Estimated by a model fitted to DFT

Compound  Method  Remark  Interfacial work of separation [J/m2]
Pnma Ir3Si4(100) on Pnma NiGe(101)  surrogate r2SCAN+rVV10  -  3.02
PtSi(100) grown on Tc(0001)  surrogate r2SCAN+rVV10  -  4
YAg(110) grown on YF3(010)  surrogate r2SCAN+rVV10  this method failed a lab check: work of separation  0.86
Cr2AlC(0001) grown on Y3Ge5(010)  surrogate r2SCAN+rVV10  -  3.34
TaNi2(112) grown on TmAu(100)  surrogate r2SCAN+rVV10  -  3.57
NiS(11-20) grown on tetragonal BaTiO3(110)  surrogate r2SCAN+rVV10  this method failed a lab check: work of separation  1.02
P4/nmm LaSF(101) on Fdd2 Sr3P4(110)  surrogate r2SCAN+rVV10  -  0.99
P4/mmm CoPt(001) on Pbcn Mo2C(111)  surrogate r2SCAN+rVV10  -  4.37
HfB2(0001) grown on YGa2(10-11)  surrogate r2SCAN+rVV10  -  3.53
CoSi2(110) grown on CuGaS2(110)  surrogate r2SCAN+rVV10  this method failed a lab check: work of separation  1.63
LaTaO4(001) grown on Sr2B2O5(001)  surrogate r2SCAN+rVV10  -  1.73
interface between RuAl(110) and LaPO4(010) (monazite structure)  surrogate r2SCAN+rVV10  this method failed a lab check: a work of adhesion's change between two substrates  0.71
SrTl(110) grown on Au(111)  surrogate r2SCAN+rVV10  -  2.06
YNi2(110) grown on ScAl3(111)  surrogate r2SCAN+rVV10  -  3.45
As(0001) grown on GaS(0001)  surrogate r2SCAN+rVV10  this method failed a lab check: work of separation  0.29
Al(111) grown on TaN(10-10) (P-62m)  surrogate r2SCAN+rVV10  -  3.33